ordered Be7Te5Se0.5S3.5W (R3m, rhombohedral), at 300 K; ML-r2SCAN+rVV10; c-axis phonon thermal conductivity k_ph: 10.0 W m-1 K-1
Zr6Pb2BCl17 (I4/m, tetragonal), at 300 K; ML-r2SCAN+rVV10; c-axis phonon thermal conductivity k_ph: 0.66 W m-1 K-1
LaTbTiSeO4 (I4/mmm), at 300 K; ML-r2SCAN; c-axis phonon thermal conductivity k_ph: 1.80 W m-1 K-1
Ca5MgTe6 (C2/m, monoclinic), at 300 K; ML-r2SCAN+rVV10; c-axis phonon thermal conductivity k_ph: 4.9 W m-1 K-1
Te2HfN4 (P4122, tetragonal), at 300 K; ML-r2SCAN; c-axis phonon thermal conductivity k_ph: 1.96 W m-1 K-1
VPb2O4 (Imma, orthorhombic), at 300 K; ML-r2SCAN+U; c-axis phonon thermal conductivity k_ph: 1.66 W m-1 K-1
CuRb2As (Cmcm, orthorhombic), at 300 K; ML-r2SCAN+rVV10; c-axis phonon thermal conductivity k_ph: 1.21 W m-1 K-1
Cs2Hf3O8 (Immm, orthorhombic), at 300 K; ML-r2SCAN; c-axis phonon thermal conductivity k_ph: 1.40 W m-1 K-1
SnHfCo2O6 (Pna21, orthorhombic), at 300 K; ML-r2SCAN+U; c-axis phonon thermal conductivity k_ph: 4.2 W m-1 K-1
PdV2S2O4 (Pmna, orthorhombic), at 300 K; ML-r2SCAN; c-axis phonon thermal conductivity k_ph: 6.8 W m-1 K-1
BiCrP2S8 (Pmn21, orthorhombic), at 300 K; ML-r2SCAN+U; c-axis phonon thermal conductivity k_ph: 1.03 W m-1 K-1
Ba2NbWN5 (Cmc21), at 300 K; ML-r2SCAN; c-axis phonon thermal conductivity k_ph: 2.26 W m-1 K-1
PdNa2C2 (P-3m1, trigonal), at 300 K; ML-r2SCAN; c-axis phonon thermal conductivity k_ph: 16.3 W m-1 K-1
LaSeCl (Pnma, orthorhombic), at 300 K; ML-r2SCAN+rVV10; c-axis phonon thermal conductivity k_ph: 2.40 W m-1 K-1
TiMgHo2O6 (P21/c, monoclinic), at 300 K; ML-r2SCAN; c-axis phonon thermal conductivity k_ph: 5.2 W m-1 K-1
MnAg2SiS4 (I-4, tetragonal), at 300 K; ML-r2SCAN; c-axis phonon thermal conductivity k_ph: 0.59 W m-1 K-1